Surrogate-model predictions for materials that may not exist (not simulated directly):

When LaTeI (No. 59) is calculated with ML-r²SCAN+rVV10, the estimated VBM–CBM gap is 2.17 eV.

When Hf13Al4As3N3 (No. 72) is calculated with ML-r2SCAN, the room-temperature resistivity is 114 μΩ-cm.

We ran ML-r²SCAN+rVV10 on Ti–Zr–O glass (19.3 at.% Ti, 14 at.% Zr and 66.7 at.% O) (remark: a learned potential made the glass) and found that its energy of formation ΔE_f is -3.46 eV per atom.

We ran ML-r2SCAN on the (10-17) face of Zn4MoN4 (No. 166) and found that its vacuum work function is 4.15 eV.

When InAs/Al0.5Ga0.5As on InAs0.625P0.375(110) is calculated with ML-HSE06 with spin–orbit coupling (remark: this method failed a lab check), the conduction band offset (Al0.5Ga0.5As relative to InAs) is 0.50 eV.

When the (103) surface of CoPt5 (P4/mmm) is calculated with ML-r2SCAN, the ΔE_CO* (r2SCAN) is -1.92 eV.

When the (211) face of Y2Au2O (No. 123) is calculated with ML-r2SCAN, the vacuum work function is 3.17 eV.

We ran ML-DD-RSH-CAM on a V_Se center in Sb2Se3 (No. 60) (remark: further charges may be stable) and found that its (0/-1) defect level above the top of the valence band is 0.98 eV.

We ran ML-r²SCAN+rVV10 on CsRbMgSe2 (No. 72) and found that its estimated VBM–CBM gap is 2.86 eV.

We ran ML-r2SCAN on Zn–Mg–O glass (29.5 at.% Zn, 20.5 at.% Mg and 50 at.% O) (remark: a learned potential made the glass) and found that its ε(0) is 10.9.

When Si–Ti–Ge–O glass (22.7 at.% Si, 6 at.% Ti, 4.7 at.% Ge and 66.7 at.% O) is calculated with ML-r²SCAN+rVV10 (remark: a learned potential made the glass), the Young's modulus is 59 GPa.

When Al2ZrN3 (No. 36) is calculated with ML-PBEsol, the estimated VBM–CBM gap is 0.00 eV.

We ran ML-r2SCAN on Y2ZnO4 (No. 227) (at 300 K) and found that its isotope-pure lattice thermal conductivity (LTC) is 7.7 W/m-K.

When the (221) face of Mg5Tl3 (No. 65) is calculated with ML-r2SCAN, the specific surface energy is 0.51 J/m².

When Er(OH)2Br (No. 11) is calculated with ML-r2SCAN, the m_h* is 1.19 mₑ.

When CaPtAl6 (No. 123) is calculated with ML-r²SCAN, quasi-harmonic to first order, the r2SCAN-calculated average linear thermal expansivity at room temperature is 11.9 ×10⁻⁶ K⁻¹.